Surrogate-model predictions for materials that may not exist (not calculations):

At the ML-DFT (r2SCAN) level, Ba3Al13Cr6Mo2 (No. 166) shows a total DOS at the Fermi energy of 0.382 per eV per atom.